Provenance: each value below was estimated by a machine-learned model emulating the named method, and none was calculated or measured. Some random noise has been added.

Applied to HfSiO4 (I41/amd) with one Ni atom in place of a host Si atom sitting right next to H substituting for O (remark: all defects neutral), estimated HSE06 gives the defect-pair binding energy as 1.95 eV.
The estimated HSE06 data give the binding energy (energy released when two neutral defects form a neutral pair) for the Be-on-Si substitution with a vacancy on the N sublattice as its nearest neighbour in orthorhombic Si2N2O as 3.9 eV.
Our estimated HSE06 estimate of the defect-defect binding energy for the Ni-on-Ga substitution and one Cl atom in an interstitial position on neighbouring sites in zinc-blende GaP (remark: all defects neutral) is about 0.6 eV.
Note on rutile TiO2 with the Ag_Ti substitutional defect sitting right next to one Sc atom in an interstitial position (remark: all defects neutral): binding energy with estimated HSE06 is about 5.1 eV.
Estimated HSE06 binding energy for a pair of adjacent defects in wurtzite GaN comprising the Si-on-N substitution and a single Cl interstitial (remark: all defects neutral): about 2.82 eV.
For substitutional Mg on the Cd site directly beside the Cd vacancy in zinc-blende CdTe, the pair binding strength (energy by which the neutral pair lies below its separate neutral constituents) at the estimated HSE06 level of theory is about 0.46 eV.
For ZnS with substitutional Pt on the Zn site sitting right next to the Pt interstitial, estimated HSE06 gives the pair stabilization energy (energy saved by combining two neutral defects into a neutral complex) as 2.1 eV.
